Surrogate-model predictions for known or invented materials (not simulated directly)

ML-r2SCAN+D3 gives amorphous Ge11Si9S80 (remark: a learned potential made the glass) a ΔE_f of -0.22 eV atom⁻¹.